{"formula": "Sr3Y3Hf6NbN3O8", "sg": "R-3m", "xc": "ML-r2SCAN", "square root of the mean-square Fermi velocity [×10⁵ m/s]": 3.89}
{"formula": "Mg₂PdGa₈", "sg": "No. 62", "xc": "ML-r2SCAN", "square root of the mean-square Fermi velocity [×10⁵ m/s]": 8.0}